Task: estimate the ML-r2SCAN+U result for SbCoF5 in Cmcm.
Answer: K/μ 2.50

Q: What does ML-r2SCAN give for La2PtIn8 in P4/mmm?
A: The K/μ is 1.89.

Task: estimate the ML-r2SCAN result for Au1 Mg1 Pd1 Zn1 in F4̄3m.
Answer: K/μ 4.66

Task: estimate the ML-r2SCAN result for Fe2 Nb1 P12 in C2/c.
Answer: K/μ 1.220